This document contains no calculations or measurements, only machine-learned estimates of what each named method would give. Some random noise has been added.

Using ML-predicted HSE06, we find that the pair binding energy (energy of the isolated neutral defects minus that of the neutral pair) for Al at an interstitial site as a nearest neighbour of one Hf atom in an interstitial position in SiGe, ordered as zinc blende (the real alloy is random) is 1.0 eV.
For the stepwise interstitial binding energy for an extra W atom between lattice sites attached to the Be3V cluster in silicon (remark: all defects neutral), the ML-predicted HSE06 value is 2.1 eV.
Going by ML-predicted HSE06, the binding energy of the added interstitial for the Cr_i defect added to a vacancy decorated with one Si on adjacent substitutional sites in Ge (Fd-3m) (remark: all defects neutral) should be about 4.0 eV.
ML-predicted HSE06 puts the pairwise binding energy for Ag at a site normally held by Ge paired with one P atom in place of a host Si atom at nearest-neighbour distance in SiGe, ordered as zinc blende (the real alloy is random) (remark: all defects neutral) at 1.5 eV.
The value we adopt for the ML-predicted HSE06 binding energy (neutral pair relative to its separate neutral parts, positive if bound) of the nearest-neighbour configuration of the Re_Ge substitutional defect and interstitial Ta in germanium is about 2.50 eV.
ML-predicted HSE06 defect-defect binding energy for the Cr-on-Ge substitution and N on the Ge sublattice in adjacent positions in the germanium lattice (remark: all defects neutral): 2.1 eV.
With exchange and correlation described by ML-predicted HSE06, the cluster binding energy (isolated neutral vacancy and dopants minus the neutral cluster) for the vacancy-centred Si3SeV cluster in Ge (Fd-3m) is 1.9 eV.
ML-predicted HSE06 pair binding strength (energy by which the neutral pair lies below its separate neutral constituents) for silicon with an interstitial Sc atom sitting right next to an extra H atom between lattice sites: 1.3 eV.
ML-predicted HSE06 | the vacancy-dopant cluster Sn4V in germanium with an interstitial W atom attached | incremental binding energy (separate cluster and interstitial minus the combined complex, all neutral) | 2.8 eV
If ML-predicted HSE06 is used for a vacancy whose nearest neighbours include one Sb in Si (Fd-3m) with the Li interstitial attached, the resulting trap binding energy (last interstitial only, all species neutral, positive if trapped) is 1.21 eV.
The short answer is that the ML-predicted HSE06 pair binding energy (energy of the isolated neutral defects minus that of the neutral pair) for Bi substituting for Si next to one Li atom in place of a host Si atom in SiGe is about 1.2 eV.
